Estimated by a model fitted to DFT

Compound	Theory	Remark	Work per unit area to separate the interface into two free surfaces [J/m²]
hexagonal Nb3S4(10-10)/orthorhombic RuB2(110) stack	estimated r2SCAN+rVV10	-	2.2
P63/mmc MnBi(10-10) on F-43m AlSb(100)	estimated r2SCAN+rVV10	this method failed a lab check: work of separation	1.2
Fm-3m Be2C(111) on P63/mmc LiO(0001)	estimated r2SCAN+rVV10	-	3.1
hexagonal NiSb(10-10)/cubic CoGa(111) stack	estimated r2SCAN+rVV10	-	2.3